tetragonal LaCuOS(001)/β-KBiS2(10-11) interface | ML-r2SCAN+rVV10 (remark: this method failed a lab check) | work per unit area to separate the interface into two free surfaces 0.90 J/m²
trigonal SiO2(01-11)/tetragonal Ba2CaWO6(101) interface | ML-r2SCAN+rVV10 (remark: this method failed a lab check) | work per unit area to separate the interface into two free surfaces 1.68 J/m²
Fd-3m MgAl2O4(110) on Fm-3m BaTe(100) | ML-r2SCAN+rVV10 (remark: this method failed a lab check) | work per unit area to separate the interface into two free surfaces 0.80 J/m²
rhombohedral HgIn(11-20)/TiO2(100) [P42/mnm] interface | ML-r2SCAN+rVV10 (remark: this method failed a lab check) | work per unit area to separate the interface into two free surfaces 0.53 J/m²
orthorhombic TiGe2(010)/orthorhombic CaB2O4(101) interface | ML-r2SCAN+rVV10 (remark: this method failed a lab check) | work per unit area to separate the interface into two free surfaces 0.62 J/m²
P42/mnm MoO2(101) on P4mm BaTiO3(100) | ML-r2SCAN+rVV10 (remark: this method failed a lab check) | work per unit area to separate the interface into two free surfaces 2.41 J/m²
Pm-3m ScPt(110) on C2/m In2Si2O7(110) | ML-r2SCAN+rVV10 (remark: this method failed a lab check) | work per unit area to separate the interface into two free surfaces 2.29 J/m²
bcc Cs(100)/δ-ZnCl2(010) interface | ML-r2SCAN+rVV10 (remark: this method failed a lab check) | work per unit area to separate the interface into two free surfaces 0.91 J/m²
orthorhombic PtO2(110)/trigonal SiO2(10-11) interface, coincidence cell 2 | ML-r2SCAN+rVV10 (remark: this method failed a lab check) | work per unit area to separate the interface into two free surfaces 2.38 J/m²
fluorite-type PtIn2(111)/cubic Tl2PtCl6(111) interface | ML-r2SCAN+rVV10 (remark: this method failed a lab check) | work per unit area to separate the interface into two free surfaces 0.63 J/m²
cubic Si(111)/cubic CsAu(110) interface | ML-r2SCAN+rVV10 (remark: this method failed a lab check) | work per unit area to separate the interface into two free surfaces 1.25 J/m²
foordite SnNb2O6(100)/orthorhombic MgB7(011) interface | ML-r2SCAN+rVV10 (remark: this method failed a lab check) | work per unit area to separate the interface into two free surfaces 1.35 J/m²
trigonal SiTe2(0001)/hexagonal GaN(10-10) interface | ML-r2SCAN+rVV10 (remark: this method failed a lab check) | work per unit area to separate the interface into two free surfaces 0.56 J/m²
P212121 BaSiO3(001) on R-3m LaSb5O12(10-11) | ML-r2SCAN+rVV10 (remark: this method failed a lab check) | work per unit area to separate the interface into two free surfaces 1.09 J/m²
hexagonal V2AlC(0001)/SnSe(010) [Cmcm] interface | ML-r2SCAN+rVV10 (remark: this method failed a lab check) | work per unit area to separate the interface into two free surfaces 2.67 J/m²
tetragonal MnPd(110)/cubic NbC(100) interface | ML-r2SCAN+rVV10 (remark: this method failed a lab check) | work per unit area to separate the interface into two free surfaces 2.33 J/m²
cubic Laves phase YNi2(100)/spinel MgSc2S4(100) interface | ML-r2SCAN+rVV10 (remark: this method failed a lab check) | work per unit area to separate the interface into two free surfaces 2.25 J/m²
P-3m1 TiTe2(0001) on F-43m LiZnN(110) | ML-r2SCAN+rVV10 (remark: this method failed a lab check) | work per unit area to separate the interface into two free surfaces 0.60 J/m²
cubic LaCd(100)/hexagonal V2AlC(0001) interface | ML-r2SCAN+rVV10 (remark: this method failed a lab check) | work per unit area to separate the interface into two free surfaces 2.96 J/m²
P21/c SrNb2O6(010) on Fd-3m Fe3O4(100) | ML-r2SCAN+rVV10 (remark: this method failed a lab check) | work per unit area to separate the interface into two free surfaces 1.71 J/m²
α-Th(100)/D03 Fe3Al(100) interface | ML-r2SCAN+rVV10 (remark: this method failed a lab check) | work per unit area to separate the interface into two free surfaces 3.42 J/m²
cubic ScPd3(110)/cubic Si(111) interface | ML-r2SCAN+rVV10 (remark: this method failed a lab check) | work per unit area to separate the interface into two free surfaces 3.62 J/m²
R-3m RbLuO2(10-14) on Fm-3m LiF(100) | ML-r2SCAN+rVV10 (remark: this method failed a lab check) | work per unit area to separate the interface into two free surfaces 0.50 J/m²
Fm-3m ScSb(100) on P63/mmc MoSe2(0001) | ML-r2SCAN+rVV10 (remark: this method failed a lab check) | work per unit area to separate the interface into two free surfaces 0.35 J/m²
hexagonal Ta2GaC(0001)/fcc Pt(111) interface | ML-r2SCAN+rVV10 (remark: this method failed a lab check) | work per unit area to separate the interface into two free surfaces 6.34 J/m²
tetragonal W5Si3(100)/orthorhombic CaSc2O4(001) interface | ML-r2SCAN+rVV10 (remark: this method failed a lab check) | work per unit area to separate the interface into two free surfaces 1.57 J/m²
monoclinic Pt3Si(11-1)/orthorhombic GeSe(100) interface | ML-r2SCAN+rVV10 (remark: this method failed a lab check) | work per unit area to separate the interface into two free surfaces 1.37 J/m²
trigonal BeF2(10-11)/chalcopyrite MgGeP2(001) interface | ML-r2SCAN+rVV10 (remark: this method failed a lab check) | work per unit area to separate the interface into two free surfaces 0.91 J/m²
I41/amd Sn(110) on I-42d CuInSe2(101), fit 2 | ML-r2SCAN+rVV10 (remark: this method failed a lab check) | work per unit area to separate the interface into two free surfaces 0.77 J/m²
orthorhombic La3TaO7(001)/antiperovskite Sr3BiN(110) interface | ML-r2SCAN+rVV10 (remark: this method failed a lab check) | work per unit area to separate the interface into two free surfaces 1.36 J/m²
P63/mmc MnTe(10-12) on Fd-3m Si(100), fit 2 | ML-r2SCAN+rVV10 (remark: this method failed a lab check) | work per unit area to separate the interface into two free surfaces 1.33 J/m²
fcc Pd(111)/orthorhombic Zr3AlN(010) interface | ML-r2SCAN+rVV10 (remark: this method failed a lab check) | work per unit area to separate the interface into two free surfaces 5.32 J/m²